Machine-learning estimates, not calculations

formula	theory	remark	W_sep [J/m^2]
rhombohedral RbNdO₂ (0001) with a rhombohedral RbHoSe₂ (11-20) overlayer	ML-predicted r2SCAN+rVV10	-	0.4
rhombohedral RbLuSe₂ (0001) with an orthorhombic YGe (001) overlayer	ML-predicted r2SCAN+rVV10	this method failed a lab check: work of separation	0.2
Rh (001) in contact with SrHfO₃ (001) (orthorhombic perovskite type)	ML-predicted r2SCAN+rVV10	this method failed a lab check: a work of adhesion's change between two substrates	1.7
rhombohedral BaTiF₆ (11-20) with an orthorhombic SrSn (111) overlayer	ML-predicted r2SCAN+rVV10	this method failed a lab check: work of separation	0.6
orthorhombic Cu₃Sn (001) with an orthorhombic Pd₇Se₄ (110) overlayer	ML-predicted r2SCAN+rVV10	-	2.1
V (110) in contact with Li₃PO₄ (110) (lithiophosphate type)	ML-predicted r2SCAN+rVV10	this method failed a lab check: a work of adhesion's change between two substrates	0.8
cubic RbI (100) with a cubic Na₂Te (110) overlayer	ML-predicted r2SCAN+rVV10	-	0.2
cubic NiAl (110) with a cubic PtAl (110) overlayer	ML-predicted r2SCAN+rVV10	-	3.4
hexagonal SrAg₅ (10-10) with a hexagonal Zr₃Al₃C₅ (0001) overlayer	ML-predicted r2SCAN+rVV10	-	2
orthorhombic OsP₂ (010) with a cubic DyH₂ (110) overlayer	ML-predicted r2SCAN+rVV10	this method failed a lab check: work of separation	2.1
Fm-3m PaAs(100) on Fm-3m Th(111)	ML-predicted r2SCAN+rVV10	-	2.1
cubic MgIn₂S₄ (100) with a cubic Nb₃Au (100) overlayer	ML-predicted r2SCAN+rVV10	this method failed a lab check: work of separation	2.9
tetragonal SnO (001) with a hexagonal Ti₂GaC (0001) overlayer	ML-predicted r2SCAN+rVV10	this method failed a lab check: work of separation	1.9
Fm-3m Cu(100) on Cmcm Ca3VN3(100)	ML-predicted r2SCAN+rVV10	this method failed a lab check: work of separation	1.1
orthorhombic Ag₂SO₄ (011) with a cubic UO₃ (110) overlayer	ML-predicted r2SCAN+rVV10	-	1
Mg(0001) on Al2O3(0001) (corundum structure)	ML-predicted r2SCAN+rVV10	this method failed a lab check: a work of adhesion's change between two substrates	1
orthorhombic Ag₂SeO₄ (001) with a cubic Pb (111) overlayer	ML-predicted r2SCAN+rVV10	this method failed a lab check: work of separation	0.8
cubic Ta₃Al₂C (100) with an orthorhombic Ti₃B₄ (001) overlayer	ML-predicted r2SCAN+rVV10	-	4.5
orthorhombic YScO₃ (110) with a hexagonal HfB₂ (0001) overlayer	ML-predicted r2SCAN+rVV10	this method failed a lab check: work of separation	2.4
rhombohedral RbLaS₂ (0001) with a trigonal Ni₂In₃ (0001) overlayer	ML-predicted r2SCAN+rVV10	this method failed a lab check: work of separation	0.3
orthorhombic BaMgF₄ (010) with an orthorhombic RuAl₂ (001) overlayer	ML-predicted r2SCAN+rVV10	-	0.5
rhombohedral NaYS₂ (10-11) with an orthorhombic AlGaN₂ (010) [wurtzite (10-10)] overlayer	ML-predicted r2SCAN+rVV10	-	0.8
orthorhombic InOF (100) with an orthorhombic Ru₅Si₃ (010) overlayer	ML-predicted r2SCAN+rVV10	this method failed a lab check: work of separation	2.2
Ce(111) on WB(110) (α-MoB structure)	ML-predicted r2SCAN+rVV10	this method has passed no lab check, and failed one on pairs that react	3.4